Machine-learning estimates, not calculations

According to ML-HSE06, Sn on the Zn sublattice adjacent to substitutional Al on the In site in crystalline InGaZnO4, with Ga and Zn ordered in rows has a binding energy at E_F = mid-gap of 0.08 eV.
According to surrogate HSE06, a single P atom replacing As adjacent to Ga occupying one As site in zinc-blende GaAs in F-43m (remark: shallow levels aren't counted) has a location of ε(0/-1) above the valence band edge of 0.53 eV.
According to surrogate HSE06, lithium at a beryllium site next to the beryllium vacancy in wurtzite BeO (remark: shallow levels aren't counted) has a ε(-1/-2) above the valence band maximum of 2.61 eV.
At the ML-HSE06 level, a single Br atom replacing Si and Sn occupying one Si site on neighbouring sites in silicon shows a binding energy (positive if they attract) (between neutral defects) of 0.33 eV.